Compound & Symmetry & System & Functional & Remark & Result \\
\hline
Ba3Al2S6 & C2/c & (11-1) surface, from the bulk band edges & ML-HSE06 & - & IP 5.53 eV \\
CaYNiZnO6 & Pc & - & ML-r²SCAN+U, averaged at 300 K & - & average hole effective mass 3.7 m_e \\
amorphous Si75La11Ti7B7 oxide & - & - & ML-r²SCAN+rVV10 & a learned potential made the glass & gravimetric density 2.79 g/cm³ \\
amorphous SiO2/HfO2 gate stack with 50% Mo–50% Pr oxide dipole layer & - & - & ML-r²SCAN & a learned potential made the glass; this method failed a lab check; the HfO2 is largely crystalline & ΔV_T -0.401 V \\